# ML estimates for known or invented materials

[ML-r²SCAN] CaSe2O5 [P-1]: ε_inf = 3.24
[ML-r2SCAN+rVV10] cubic Nb3Sn(100)/orthorhombic ZnGeN2(010) junction (remark: this method failed a lab check): work of separation (WoS) = 3.32 J m⁻²
[ML-r2SCAN+rVV10] Nb3Ga2Cr [P4_132]: bulk modulus = 173 GPa
[ML-HSE] amorphous Si87Al13 oxynitride with 22% N (remark: a learned potential made the glass): predicted electronic band gap taking tail states into account = 5.02 eV
[ML-r²SCAN] (010) Ca2MgGa8 surface [Immm]: electron work function = 3.97 eV
[ML-r2SCAN+rVV10 with HSE06 band edges] TiSi2(010) (Fddd)/hexagonal BN(0001) (remark: this method failed a lab check): n-SBH = 2.76 eV
[ML-r2SCAN+rVV10] CsCl-type HoMg(110)/cubic MgSe(100) junction (remark: this method failed a lab check): work of separation (WoS) = 1.13 J m⁻²
[ML-r²SCAN] Pr3Pt4Ag4 [Immm]: bulk resistivity at room temperature = 26.3 μΩ·cm
[ML-r²SCAN] Sr2InGeS5 [Cmc2_1]: modulus of rigidity = 23.9 GPa
[ML-r2SCAN on a learned potential's paths] ZrAl3 [Pm-3m], Al migration by the vacancy mechanism, path: the easiest: migration barrier = 0.96 eV
[ML-r²SCAN] non-crystalline 73.4SiO2–26.6Ta2O5 (mol%) (remark: a learned potential made the glass): predicted electronic band gap taking tail states into account = 4.05 eV
[ML-r2SCAN+rVV10] Zn(0001) bonded to Ti-terminated Ti2AlN(0001) (211 MAX type) (remark: this method failed a lab check): interfacial cleavage energy = 3.54 J m⁻²
[ML-r2SCAN+rVV10] C4H11BrO2S [Pmn2_1]: heat of formation = -0.39 eV atom⁻¹
[ML-r2SCAN+rVV10] (121) CaY2Po2Se2 surface [P2/c], from the bulk band edges: ionisation energy = 4.77 eV
[ML-r2SCAN on a learned potential's paths] Zr2PtN [Cmcm], vacancy-mediated N self-diffusion, path: the easiest: migration barrier = 2.65 eV
[ML-r2SCAN on a learned potential's paths] Ca3Sn3Ge [Cmcm], vacancy-mediated Ca self-diffusion, path: the easiest: migration barrier = 0.89 eV
[ML-r2SCAN+rVV10] cubic AlAs(110)/rhombohedral Sb(0001) junction (remark: this method failed a lab check): work of separation (WoS) = 0.39 J m⁻²
[ML-r²SCAN] GdTaN2 [P2/m]: heat of formation = -1.51 eV atom⁻¹
[ML-r2SCAN+rVV10] TiSi2(111) (Fddd)/orthorhombic Cr3C2(001) junction (remark: this method failed a lab check): work of separation (WoS) = 3.72 J m⁻²
[ML-HSE06 + SOC] Al0.125Ga0.875Sb/InAs0.9375Sb0.0625 on GaAs0.25Sb0.75(001) (remark: this method failed a lab check): valence band lineup (Al0.125Ga0.875Sb measured from InAs0.9375Sb0.0625) = 0.50 eV
[ML-r2SCAN with HSE06 band edges] TaIr–H-terminated diamond(111) interface (remark: this method failed a lab check): n-SBH = 4.46 eV
[ML-r2SCAN+D4] SrMo2O5 [P-1]: bulk modulus = 130 GPa
[ML-HSE] Zn3B2O7 [Cmc2_1]: predicted band gap Eg = 3.91 eV
[ML-r2SCAN+rVV10 with HSE06 band edges] Sr5Al2Sb6 [Pnma], O on Sb's site, in the growth that favours it most (remark: further charges may be stable): midgap formation energy = 2.38 eV
[ML-r2SCAN with hybrid band edges] Er0.8Nd0.2O0.91N0.39 on GaN (remark: a learned potential made the glass; this method failed a lab check; 4f levels left out): CBO (Er0.8Nd0.2O0.91N0.39 minus GaN) = 0.82 eV
[ML-r²SCAN] (01-18) Sc4Ni2Ru surface [R-3m]: E_surf = 1.49 J m⁻²
[ML-r2SCAN+rVV10] Mn2HfSe4 [C2/m], neutral Hf vacancy, Hf-rich: formation energy = 5.10 eV
[ML-r²SCAN] LaAu3Zn5 [P4mm]: predicted band gap Eg = 0.00 eV
[ML-HSE] Ag2MnGeSe4 [I-42m]: ε_inf = 7.24
[ML-r²SCAN] BaGa4Si4 [I4/m]: predicted band gap Eg = 0.00 eV
[ML-r2SCAN+rVV10] Ba2LaAlO5 [Fmmm], (010) surface: E_surf = 1.06 J m⁻²
[ML-r2SCAN+rVV10] 1L SnS in contact with Sc(10-10): rigid work of separation = 4.75 J m⁻²